These calculated values have been blurred a little, so none is exact

approximate HSE06 hybrid DFT gives Ca_Al-B_Al in 2H-AlN a (0/+1) defect level above the top of the valence band of 1.46 eV.
approximate HSE06 hybrid DFT predicts that Sc on Ga's site next to Si on Ga's site in wurtzite GaN in P63mc has a complex binding energy (positive means attraction) for Fermi energy at the conduction band edge of 0.2 eV.